Calculated results with some random noise added

wurtzite aluminum nitride (space group P63mc), (Ga_{Al} + Ge_{Al}) complex
functional: approximate DFT-HSE06
complex binding energy (neutral defects, positive means attraction): 0.41 eV

sapphire (alumina), (La_{Al} + Y_{Al}) complex
functional: approximate DFT-HSE06
complex binding energy (La_{Al}[0] + Y_{Al}[0] -> (La_{Al}–Y_{Al})[0], positive means attraction): -0.45 eV

m-hafnium oxide, (In_{Hf} + Si_{Hf}) complex
functional: approximate DFT-HSE06
remark: some electrons of In_Hf–Si_Hf(-3) may be the host's own; some electrons of Si_Hf(-2) may be the host's own
complex binding energy (Fermi level at the conduction band minimum, positive means attraction): 0.02 eV

beta-gallium oxide, (In_{Ga} + Vac_{Ga}) complex
functional: approximate DFT-HSE06
remark: In_Ga–v_Ga can rearrange into a lower defect; v_Ga can rearrange into a lower defect
complex binding energy (In_{Ga}[0] + Vac_{Ga}[-1] -> (In_{Ga}–Vac_{Ga})[-1], positive means attraction): 0.56 eV